Estimates, from a fitted model

# ML-estimated total thermal conductivity [W m⁻¹ K⁻¹]; ML-estimated volume per atom [Å^3]; ML-estimated hardness [GPa]; ML-estimated Debye characteristic temperature [K]
CsRb2SbGa2S6 0.63, 29.4, 1.40, 178
Ni₇Zr₂Ce₃As₇ 5.4, 16.91, 5.6, 332
Hf₀.₃₂Zr₀.₆₈B₀.₉₂Te 18.8, 18.19, 6.9, 305
SnAg₂EuSe₄ 0.53, 26.2, 1.36, 158
Mg₁.₂Zn₁.₈Al₂Si₃O₁₂ 3.20, 9.82, 13.8, 697
TlMgS₂O₈ 2.00, 13.29, 3.25, 352
Co2.9Fe0.1Sn2S2 2.22, 15.65, 5.4, 339
SrNbF7 1.40, 13.56, 2.48, 324
BeSe₃O₁₀ 3.19, 13.90, 3.37, 308
Li₃S₂ 4.35, 16.08, 1.72, 487
BiCoTeO (P4/nmm, No. 129) 4.83, 19.72, 2.62, 181
Na₀.₉Ag₀.₁InSe₂ 0.86, 24.7, 1.30, 208
Ag₄P₂Se₇ 0.333, 23.8, 1.38, 155
Y₀.₉₈Sc₀.₀₂VO₄ 9.2, 13.26, 6.8, 477
BaCaAl3 18.2, 26.6, 3.88, 329
Bi₄Nb₃KS₁₄ 0.78, 23.9, 1.80, 211